Estimated by a model fitted to DFT

estimated HSE06 gives La on Si's site next to a vacancy of Hf in hafnon, HfSiO4 a binding energy of the complex formed via La_Si(-1) + v_Hf(-2) → La_Si–v_Hf(-3) of 1.8 eV.
ML-estimated HSE06 gives a nearest-neighbor pair of tin on the hafnium site and nitrogen at an oxygen site in baddeleyite-type HfO2 (remark: shallow levels aren't counted) a +5/+4 level below the conduction band minimum of 5.12 eV.
estimated r2SCAN gives Fe_i in the +2 charge state in monoclinic ZrO2 an energy barrier for diffusion (excluding formation) of 3.24 eV.
surrogate HSE06 predicts that Ti at a Ga site beside substitutional Mn on the Ga sublattice in InGaZnO4 (space group P2/m) (an ordered alloy) has a binding energy (positive if they attract) (Mn_Ga(+2) + Ti_Ga(+1) → Mn_Ga–Ti_Ga(+3)) of -0.54 eV.
estimated HSE06 predicts that Re occupying one Ga site immediately neighbouring a single N atom replacing O in β-Ga2O3 (remark: shallow levels aren't counted) has a location of ε(0/-1) above the valence band edge of 4.15 eV.
estimated r2SCAN predicts that Na on the Al site paired with a Al vacancy, q = -5 in α-Al2O3 has a rate-limiting migration barrier of 2.48 eV.
ML-estimated HSE06 gives the Ba_Si-N_O pair in alpha-quartz SiO2 (space group P3221) a binding energy of the complex formed via Ba_Si(-2) + N_O(0) → Ba_Si–N_O(-2) of 0.28 eV.
ML-estimated HSE06 predicts that Be replacing a Zn atom paired with Mg on the Zn site in zinc-blende ZnSe has a binding energy at E_F = mid-gap of 0.08 eV.
ML-estimated HSE06 predicts that a complex of P substituting for C and Se in place of one Si atom in 4H-SiC has a pair binding energy (P_C(+1) + Se_Si(+2) → P_C–Se_Si(+3)) of -1.05 eV.
ML-estimated r2SCAN predicts that phosphorus migration by the interstitial mechanism in AlN (space group P63mc) (wurtzite, charge +1) has a migration barrier of 1.27 eV.
estimated HSE06 gives C substituting for O beside Ag in place of one Sr atom in antiferrodistortive SrTiO3 (remark: shallow levels aren't counted) a location of ε(-2/-3) above the valence band edge of 2.86 eV.
ML-HSE06 gives the Cl_N substitutional defect immediately neighbouring the Cl-on-N substitution in cubic BN a binding energy at E_F = mid-gap of -2.33 eV.